# Output of a DFT surrogate for materials that may not exist (not simulated directly)

At the ML-r²SCAN+rVV10 level, Cs₃TaSe₄ (110) (I4̄3m) shows an ionization energy of 4.32 eV.
At the ML-r²SCAN+rVV10 level, the (010) surface of LiMg6InTe8 (Imm2) shows an ionization energy of 5.83 eV.
At the ML-r²SCAN+rVV10 level, FrAgThS₃ (100) (Cmcm) shows an ionization energy of 4.51 eV.
At the ML-r²SCAN level, AgPb₃SiSe₄I₃ (101̄0) (P6₃) shows an ionization energy of 5.78 eV.